Estimates, from a fitted model

Columns: ML-estimated room-temperature thermal conductivity [W/(m K)]; ML-estimated modulus of compression [gigapascals]; ML-estimated Young's modulus [GPa]
Tl3AsO3 [R3m] is 0.77 26.6 23.0
TiCoTe is 6.0 92 131
LiBi0.98Fe0.02F4 is 1.3 59 66
Li4MgP2 is 4.1 38.4 76
SnIrSc is 10 147 153
BeSnN2 is 25 174 261
VRbO2 is 3.9 67 86
OBiS2 is 1.5 45.4 61
Bi6SnTl4S12 is 0.50 34.3 44.0
Lu3Ga5O12 (lutetium gallium garnet) is 7.4 183 234
Na0.55Ag0.4GaTe1.98Ni0.02 is 0.71 28.5 28.3
CoNbSb is 10 156 181
Pb7Bi4S13 is 0.72 42.1 57
As0.8P1.2SnZn is 3.3 68 94
Ba0.5Ca0.5F2 is 3.3 63 78
RuMg2O4 is 6.0 145 161